# Predictions of a model fitted to DFT for real and hypothetical materials (not simulated directly)

[ML-r2SCAN+U] NiMnAs2O7 [P3_121, #152]: shear modulus of elasticity = 48 GPa
[ML-r²SCAN] amorphous Si48Al27La16Cr9 oxide (remark: a learned potential made the glass): estimated E_g including tail states = 3.5 eV
[an ML model of a learned potential] amorphous Si48Sr45La7 oxynitride with 8% N: density ρ = 3.8 g/cm³
[ML-r2SCAN+rVV10] CdSeO3·H2O [Pnma, #62]: electron effective mass = 1.6 m0
[ML-r2SCAN+U, with HSE06's ε∞] K2LiGd3W6O24 [P21]: total (electronic + ionic) dielectric constant = 14
[ML-r2SCAN+rVV10] Sc4Ga2N [I4/mmm, #139]: shear modulus of elasticity = 52 GPa
[ML-r2SCAN+rVV10 with HSE06 band edges] MgHgSn2As4 [I-4], Sc on Hg's site (remark: further charges may be stable): (0/−) charge transition level above the VBM = 0.8 eV
[ML-HSE06 with spin–orbit coupling] interface of Al0.1875Ga0.8125As0.5P0.5 with AlAs0.75P0.25, (001) orientation, at the in-plane lattice constant of GaAs (remark: this method failed a lab check): conduction band step from Al0.1875Ga0.8125As0.5P0.5 to AlAs0.75P0.25 = -0.3 eV
[ML-r2SCAN with HSE06's shift] glassy Si-Bi-Ti-Zn-O (cation ratio Si:Bi:Ti:Zn = 31:30:21:18) (remark: a learned potential made the glass; this method failed a lab check): estimated optical band gap (Tauc) = 4.0 eV
[ML-r2SCAN with HSE06's shift] glassy Te-Ge-Si-Sb (21 at.% Ge, 19 at.% Si and 9 at.% Sb, balance Te) (remark: a learned potential made the glass; this method failed a lab check): estimated optical band gap (Tauc) = 0.7 eV
[ML-r²SCAN] C9H12N4O [P-1, #2]: electron effective mass = 6 m0
[ML-HSE06] BaPbS4 [I4, #79], H_{S} (remark: further charges may be stable): (+/0) charge transition level above the VBM = 0.9 eV